## MgPSe3(0001) (R-3) on an AlTi4N3(0001) (P6_3/mmc) substrate
ML-r²SCAN+rVV10 results
remark: this method failed a lab check
work of separation: 3.1 J/m²

## SrF2(111) (Fm-3m) on an AgScSe2(10-10) (P-3m1) substrate
ML-r²SCAN+rVV10 results
remark: this method failed a lab check
work of separation: 0.7 J/m²

## Si(100) (Fd-3m) on a Re(10-10) (P6_3/mmc) substrate
ML-r²SCAN+rVV10 results
remark: this method failed a lab check
work of separation: 4.1 J/m²

## P-3m1 Co2AlSi2(01-11) on Fm-3m ZrC(100)
ML-r²SCAN+rVV10 results
remark: this method failed a lab check
work of separation: 2.6 J/m²

## SrNb2O6(011) (P2_1/c) on a RbSmSe2(0001) (R-3m) substrate
ML-r²SCAN+rVV10 results
remark: this method failed a lab check
work of separation: 0.6 J/m²

## PtAs2(100) (Pa-3) on an AlP(110) (F-43m) substrate
ML-r²SCAN+rVV10 results
remark: this method failed a lab check
work of separation: 1.3 J/m²

## ZrO2(001) (P4_2/nmc) on a WSe2(0001) (P6_3/mmc) substrate
ML-r²SCAN+rVV10 results
remark: this method failed a lab check
work of separation: 0.3 J/m²

## Ge(100) (Fd-3m) on a Sr4P2O(001) (I4/mmm) substrate
ML-r²SCAN+rVV10 results
remark: this method failed a lab check
work of separation: 1.1 J/m²

## BaTe2(101) (I4/mcm) on an AlInN2(010) (Pmc2_1) [wurtzite (10-10)] substrate
ML-r²SCAN+rVV10 results
remark: this method failed a lab check
work of separation: 1.2 J/m²

## FeCo(110) (Pm-3m) on a CaCN2(01-12) (R-3m) substrate, lattice match 2
ML-r²SCAN+rVV10 results
remark: this method failed a lab check
work of separation: 0.9 J/m²

## Cu2SnTe3(010) (Imm2) on a Ti2AlN(0001) (P6_3/mmc) substrate
ML-r²SCAN+rVV10 results
remark: this method failed a lab check
work of separation: 2.8 J/m²

## Bi(0001) (R-3m) on a LaRhO3(001) (Pnma) substrate
ML-r²SCAN+rVV10 results
remark: this method failed a lab check
work of separation: 0.9 J/m²

## MgAl2O4(110) (Fd-3m) on an IrF3(10-14) (R-3c) substrate, lattice match 2
ML-r²SCAN+rVV10 results
remark: this method failed a lab check
work of separation: 3.2 J/m²

## Pnnm CuSe2(010) on Fm-3m Co2MnGe(111)
ML-r²SCAN+rVV10 results
remark: this method failed a lab check
work of separation: 3.2 J/m²

## TaRuSb(100) (F-43m) on an AlGaN2(110) (Pmc2_1) [wurtzite (10-10)] substrate, lattice match 2
ML-r²SCAN+rVV10 results
remark: this method failed a lab check
work of separation: 2.2 J/m²

## P63/mmc Mg(0001) on P63/mcm Sc5Ge3(10-10), fit 2
ML-r²SCAN+rVV10 results
remark: this method failed a lab check
work of separation: 1.8 J/m²

## Na2S(111) (Fm-3m) on a SiC(100) (F-43m) substrate, lattice match 2
ML-r²SCAN+rVV10 results
remark: this method failed a lab check
work of separation: 1.3 J/m²

## P-3m1 CaCd2P2(0001) on Fd-3m Si(111)
ML-r²SCAN+rVV10 results
remark: this method failed a lab check
work of separation: 1.6 J/m²

## AlInAs2(112) (P-4m2) [zincblende (110)] on a KO(110) (Cmce) substrate
ML-r²SCAN+rVV10 results
remark: this method failed a lab check
work of separation: 0.8 J/m²

## KZnF3(100) (Pm-3m) on an Er(10-10) (P6_3/mmc) substrate
ML-r²SCAN+rVV10 results
remark: this method failed a lab check
work of separation: 3.2 J/m²

## ZrO2(111) (Fm-3m) on a W(111) (Im-3m) substrate, lattice match 2
ML-r²SCAN+rVV10 results
remark: this method failed a lab check
work of separation: 2.0 J/m²

## Fm-3m Cu(111) on F-43m GaAs(110)
ML-r²SCAN+rVV10 results
remark: this method failed a lab check
work of separation: 1.7 J/m²

## Tl2BeF4(001) (Pnma) on an YSi2(10-10) (P6/mmm) substrate
ML-r²SCAN+rVV10 results
remark: this method failed a lab check
work of separation: 0.5 J/m²

## Ra(100) (Im-3m) on a ScAl3(111) (Pm-3m) substrate, lattice match 4
ML-r²SCAN+rVV10 results
remark: this method failed a lab check
work of separation: 1.2 J/m²